Estimates from a network trained on simulations for possibly hypothetical materials

ML-DFT (r2SCAN) run on film of largely disordered ReTl on amorphous Al2O3 (remark: a learned potential made the glass; this method failed a lab check) finished: effective work function of the metal on the dielectric = 3.98 eV
ML-DD-RSH-CAM run on Sr3Mg2Cu2As4 in P-3m1, Al atom occupying a Mg lattice site (remark: further charges may be stable) finished: trap level E_t − E_v (+/0) = 1.04 eV
ML-DFT (r2SCAN) run on Zr in Ti at 800 K finished: free energy of grain boundary segregation = -0.16 eV
ML-DFT (r2SCAN) run on Cu8AlGa7O16 in C2/m, (120) surface finished: surface energy = 0.91 J m⁻²
ML-r2SCAN and r2SCAN+rVV10 run on BiAsS3 in Pnna finished: low-frequency dielectric constant = 65.1
ML-HSEsol run on Ba2Y3TaSe7S in R32 (remark: without LO-TO splitting) finished: maximum zone-center phonon frequency (no LO-TO splitting) = 292 cm^-1
ML-DFT (r2SCAN) run on HoAuRu2O6 in P21/c finished: ΔH_f = -1.61 eV per atom
ML-hybrid DFT (HSE06) run on Ti2MnN4 in P21/m finished: estimated bandgap energy = 0.03 eV